- orthorhombic PtPd2Ga (Cmcm, No. 63): ML-r²SCAN spectral reflectance R(λ) at 450 nm 56.8 %
- CaMg2ScGe4Rh (P4/n): ML-r²SCAN spectral reflectance R(λ) at 450 nm 48.4 %
- ZrIn6Mo2 (C2/m): ML-r²SCAN spectral reflectance R(λ) at 450 nm 58.1 %
- Y6AlTe5 (C2/m): ML-r²SCAN+rVV10 spectral reflectance R(λ) at 450 nm 25.9 %
- hexagonal MgNiMo (P6_3/mmc, No. 194): ML-r²SCAN spectral reflectance R(λ) at 450 nm 58.7 %
- hexagonal InFeTh (P-62m, No. 189): ML-r²SCAN spectral reflectance R(λ) at 450 nm 55.6 %
- rhombohedral EuNaS2 (R-3m, No. 166): ML-r²SCAN+rVV10 spectral reflectance R(λ) at 450 nm 13.3 %
- tetragonal GaLa2 (I4/mcm, No. 140): ML-r²SCAN spectral reflectance R(λ) at 450 nm 67.0 %
- monoclinic Al9NiGe11Pt4 (C2/m, No. 12): ML-r²SCAN spectral reflectance R(λ) at 450 nm 53.4 %
- Sc4Al3ZnCuGe3Au4 (Cm): ML-r²SCAN spectral reflectance R(λ) at 450 nm 52.8 %
- monoclinic BiGaSr2P (P2_1/m, No. 11): ML-r²SCAN+rVV10 spectral reflectance R(λ) at 450 nm 34.7 %
- hexagonal ordered Al1.5Ga0.5ZnCu6 (P6_3/mcm, No. 193): ML-r²SCAN spectral reflectance R(λ) at 450 nm 62.0 %
- orthorhombic PtAu3Y2 (Pmm2, No. 25): ML-r²SCAN spectral reflectance R(λ) at 450 nm 41.5 %
- orthorhombic GaRh6Mo (Pnma, No. 62): ML-r²SCAN spectral reflectance R(λ) at 450 nm 70.5 %
- tetragonal CuRh2Zr3 (P4/mmm, No. 123): ML-r²SCAN spectral reflectance R(λ) at 450 nm 34.5 %
- tetragonal Al4CuPtSr2 (I4/mmm, No. 139): ML-r²SCAN spectral reflectance R(λ) at 450 nm 45.6 %